These calculated values have been blurred a little, so none is exact

Compound, Space group, Case, Method, Remark, Result
diamond cubic Si, -, substitutional Pt on the Si site directly beside the Li_i defect, approximate HSE06, -, binding energy of the complex formed via Pt_Si(-1) + Li_i(+1) → Pt_Si–Li_i(0) 0.95 eV
alpha-Al2O3, R-3c, Zr on the Al site next to Zr on the Al site, approximate HSE06, -, binding energy associated with Zr_Al(-1) + Zr_Al(0) → Zr_Al–Zr_Al(-1) 2.59 eV
zinc-blende GaAs, -, V_Ga defect immediately neighbouring a single Sn atom replacing Ga, approximate HSE06, Sn_Ga–v_Ga can rearrange into a lower defect; v_Ga can rearrange into a lower defect, binding energy (positive if they attract) (Fermi level at the valence band's top) 0.25 eV
monoclinic HfO2, P21/c, W_Hf-H_i pair, approximate HSE06, some electrons of W_Hf–H_i(-3) may be the host's own, "energy lowering upon pairing, W_Hf(-1) + H_i(-1) + e⁻ → W_Hf–H_i(-3) 0.39 eV"